Surrogate-model predictions

HfO2 [Pca21], As on O's site next to Zr on Hf's site by estimated HSE06 => E<sub>b</sub> for As<sub>O</sub>[1+] + Zr<sub>Hf</sub>[0] ⇌ (As<sub>O</sub>–Zr<sub>Hf</sub>)[1+] (energy cost of separating the pair) 0.1 eV
α-quartz GeO<sub>2</sub>, Si<sub>Ge</sub>–Cl<sub>i</sub> pair by ML-HSE06 => E<sub>b</sub> for Fermi level at the host's own trapped hole's level (energy cost of separating the pair) 0.24 eV
diamond cubic Si [Fd-3m, No. 227], Al<sub>Si</sub>–Pd<sub>Si</sub> pair by surrogate HSE06 (remark: shallow levels aren't counted) => (1−/0) thermodynamic transition level above the valence band edge 0.69 eV
ZnGaInO<sub>4</sub> [P2/m, No. 10], Re<sub>In</sub>–Fe<sub>i</sub> pair, alloy with ordered site occupancy by ML-estimated HSE06 => E<sub>b</sub> for Re<sub>In</sub>[4+] + Fe<sub>i</sub>[2+] ⇌ (Re<sub>In</sub>–Fe<sub>i</sub>)[6+] (energy cost of separating the pair) -1.85 eV
zincblende GaP [F-43m, No. 216], N<sub>P</sub>–Cr<sub>i</sub> pair by surrogate HSE06 (remark: shallow levels aren't counted) => (1+/2+) thermodynamic transition level above the valence band edge 0.14 eV
monoclinic ZrO<sub>2</sub>, Mg<sub>Zr</sub>–S<sub>O</sub> pair by ML-predicted HSE06 => E<sub>b</sub> for Mg<sub>Zr</sub>[0] + S<sub>O</sub>[4+] ⇌ (Mg<sub>Zr</sub>–S<sub>O</sub>)[4+] (energy cost of separating the pair) 3.78 eV
4H-SiC, Ag<sub>Si</sub>–B<sub>Si</sub> pair by surrogate HSE06 (remark: shallow levels aren't counted) => (2−/1−) thermodynamic transition level above the valence band edge 1.42 eV
low quartz (SiO<sub>2</sub>), Na<sub>Si</sub>–H<sub>i</sub> pair by ML-HSE06 (remark: shallow levels aren't counted) => (1−/0) thermodynamic transition level above the valence band edge 2.4 eV
fluorite CaF<sub>2</sub>, N<sub>i</sub>–O<sub>i</sub> pair by estimated HSE06 (remark: shallow levels aren't counted) => (3−/1−) thermodynamic transition level above the valence band edge 5.57 eV
HfSiO<sub>4</sub> [I4<sub>1</sub>/amd, No. 141], B<sub>Hf</sub>–H<sub>i</sub> pair by ML-HSE06 => E<sub>b</sub> for B<sub>Hf</sub>[0] + H<sub>i</sub>[1+] ⇌ (B<sub>Hf</sub>–H<sub>i</sub>)[1+] (energy cost of separating the pair) 1.34 eV
beta-Si<sub>3</sub>N<sub>4</sub>, Al<sub>Si</sub>–Lu<sub>Si</sub> pair by ML-HSE06 (remark: shallow levels aren't counted) => (1−/0) thermodynamic transition level above the valence band edge 0.86 eV
C [Fd-3m, No. 227], Mn<sub>i</sub>–Ni<sub>i</sub> pair by estimated HSE06 (remark: shallow levels aren't counted) => (2+/3+) thermodynamic transition level above the valence band edge 0.19 eV
α-Al<sub>2</sub>O<sub>3</sub> [R-3c, No. 167], Cd<sub>Al</sub>–Y<sub>Al</sub> pair by ML-predicted HSE06 (remark: shallow levels aren't counted) => (0/1+) thermodynamic transition level above the valence band edge 0.59 eV
zincblende GaAs [F-43m, No. 216], Cd<sub>Ga</sub>–Se<sub>As</sub> pair by estimated HSE06 => E<sub>b</sub> for neutral pair from neutral constituents (energy cost of separating the pair) 1.91 eV
MgO [Fm-3m, No. 225], Zr<sub>Mg</sub>–F<sub>i</sub> pair by ML-predicted HSE06 => E<sub>b</sub> for Zr<sub>Mg</sub>[2+] + F<sub>i</sub>[1−] ⇌ (Zr<sub>Mg</sub>–F<sub>i</sub>)[1+] (energy cost of separating the pair) 1.17 eV
AlAs [F-43m, No. 216], interstitial argon (Ar<sub>i</sub>) diffusion, zinc-blende, net charge 0 by ML-HSE06 => migration barrier 1.15 eV